Learned estimates of DFT results for possibly hypothetical materials (not calculations):

ML-RPBE run on rhombohedral Co₆Mn₆YB₆ (R3̄m, #166), (112̄6)-oriented surface finished: DFT-RPBE adsorption energy E_ads of S = -2.45 eV
ML-r2SCAN run on cubic Al₂ZnRh (Fm3̄m, #225), (1 1 0)-oriented surface finished: energy of oxygen adsorption with the regularized-restored SCAN (r²SCAN) functional = -1.24 eV
ML-RPBE run on rhombohedral MgB₂C (R3m, #160), (101̄1)-oriented surface finished: ΔE_ads(NH₃) at the RPBE level = -1.07 eV
ML-RPBE run on YNiTiS5 (Pnnm), (101) surface finished: ΔE_ads(OH) at the RPBE level = -0.10 eV
an ML model of the study of adsorption in HSE06+D4 (starting from r2SCAN+rVV10's structures) run on Cu2MnTe2 (P-3m1), (11-21) surface finished: E_ads(Cl) from HSE06+D4 = -0.46 eV
an ML model of the study of adsorption in HSE06+D4 (starting from r2SCAN's structures) run on tetragonal RhNi₃Sn₄Si₄ (P4̄m2, #115), (0 0 1)-oriented surface finished: E_ads(H) from HSE06+D4 = 0.05 eV
an ML model of the study of adsorption in HSE06 (starting from r2SCAN's structures) run on cubic TaC (Fm3̄m, #225), (1 1 0)-oriented surface finished: oxygen adsorption energy calculated with the HSE06 hybrid functional = -1.26 eV
an ML model of the study of adsorption in HSE06+D4 (starting from r2SCAN+rVV10's structures) run on tetragonal In₂CaSe₄ (I4̄2m, #121), (0 0 1)-oriented surface finished: E_ads(S) from HSE06+D4 = 0.53 eV
ML-RPBE run on FePd2Pt (P21/m), (101) surface finished: DFT-RPBE adsorption energy E_ads of N = 0.67 eV
ML-r2SCAN run on orthorhombic Pd₄Ni₅V₃Al (Pmm2, #25), (0 0 1)-oriented surface finished: r²SCAN adsorption energy of OH = -0.40 eV
ML-RPBE run on tetragonal NbHf₂Ge₂ (P4/mbm, #127), (2 1 1)-oriented surface finished: ΔE_ads(H₂O) at the RPBE level = -1.07 eV
an ML model of the study of adsorption in HSE06 (starting from r2SCAN's structures) run on Ti₂SiC MAX phase, (0001)-oriented surface finished: hydrogen adsorption energy calculated with the HSE06 hybrid functional = -1.57 eV
ML-RPBE run on Ni3Co2Sn (Pmma), (101) surface finished: DFT-RPBE adsorption energy E_ads of C = 1.94 eV
ML-r2SCAN run on hexagonal AlZr₂C (P6₃/mmc, #194), (0001)-oriented surface finished: energy of oxygen adsorption with the regularized-restored SCAN (r²SCAN) functional = -3.69 eV
an ML model of the study of adsorption in HSE06+D4 (starting from r2SCAN's structures) run on rhombohedral Sn₇Cr₅ (R3m, #160), (0001)-oriented surface finished: E_ads(O) from HSE06+D4 = -0.07 eV
an ML model of the study of adsorption in HSE06 (starting from r2SCAN's structures) run on trigonal ordered Hf₀.₅Ti₁.₅InC (P3m1, #156), (112̄0)-oriented surface finished: fluorine adsorption energy calculated with the HSE06 hybrid functional = -2.70 eV
ML-RPBE run on tetragonal Sn₂Ni₂Hf (P4/nmm, #129), (1 1 2)-oriented surface finished: ΔE_ads(CO) at the RPBE level = -1.70 eV
ML-r2SCAN run on tetragonal Pd₄MnSi₄ (I4/mmm, #139), (3 0 1)-oriented surface finished: r²SCAN adsorption energy of OOH = 2.87 eV
ML-r2SCAN run on orthorhombic NiTaAs (Pnma, #62), (2 1 0)-oriented surface finished: energy of fluorine adsorption with the regularized-restored SCAN (r²SCAN) functional = -1.69 eV
an ML model of the study of adsorption in HSE06+D4 (starting from r2SCAN's structures) run on La4PdSn3 (Pmm2), (111) surface finished: E_ads(H) from HSE06+D4 = -0.81 eV
ML-r2SCAN run on Sr2AuGa7 (P-4m2), (001) surface finished: r²SCAN adsorption energy of OH = -1.49 eV
an ML model of the study of adsorption in HSE06 (starting from r2SCAN's structures) run on half-Heusler PtYbSb, (3 1 1)-oriented surface finished: oxygen adsorption energy calculated with the HSE06 hybrid functional = -0.02 eV
ML-RPBE run on MgRu5In6 (Immm), (100) surface finished: DFT-RPBE adsorption energy E_ads of H = -0.53 eV
ML-RPBE run on orthorhombic LaNb (Cmmm, #65), (0 1 0)-oriented surface finished: DFT-RPBE adsorption energy E_ads of N = -1.83 eV
ML-r2SCAN run on orthorhombic Pd₂Zr₂FeMn₂Sb (Pmmn, #59), (0 0 1)-oriented surface finished: r²SCAN adsorption energy of COOH = -1.59 eV
ML-r2SCAN run on VFe2 (C2/m), (20-1) surface finished: r²SCAN adsorption energy of OH = -1.66 eV
ML-RPBE run on Sm5Ir2 (C2/c), (010) surface finished: DFT-RPBE adsorption energy E_ads of H = -0.74 eV
ML-RPBE run on cubic Mo₆Ni₂₁Lu₂ (Fm3̄m, #225), (1 1 1)-oriented surface finished: DFT-RPBE adsorption energy E_ads of O = -0.81 eV
an ML model of the study of adsorption in HSE06+D4 (starting from r2SCAN's structures) run on tetragonal PtCuSe (P4/nmm, #129), (0 0 1)-oriented surface finished: HSE06-D4 adsorption energy of CO = -0.72 eV
an ML model of the study of adsorption in HSE06+D4 (starting from r2SCAN's structures) run on V4Zn (I4/m), (110) surface finished: HSE06-D4 adsorption energy of OH = -2.08 eV
ML-RPBE run on orthorhombic Pt₄Fe₅Ge (Cmmm, #65), (0 1 0)-oriented surface finished: DFT-RPBE adsorption energy E_ads of O = 0.95 eV
ML-r2SCAN run on Ca4Y2Zr2Sc8Al5 (P4mm), (110) surface finished: energy of sulfur adsorption with the regularized-restored SCAN (r²SCAN) functional = -3.88 eV